Predictions of a model fitted to DFT for possibly hypothetical materials.

Calculations on GaZnSbS [No. 160] with ML-r2SCAN and r2SCAN+rVV10 yield an electronic part of the relative permittivity (ε_el) of 9.1.

Calculations on W7RuSi16O48 [No. 5] with ML-r2SCAN+U and HSE06 yield an electronic part of the relative permittivity (ε_el) of 3.34.

With ML-HSE, we obtain for FeMn7Na2Si2S4O16 [No. 160] an electronic part of the relative permittivity (ε_el) of 3.84.

With ML-HSE, we obtain for Co4TiHf3O14 [No. 147] an electronic part of the relative permittivity (ε_el) of 5.87.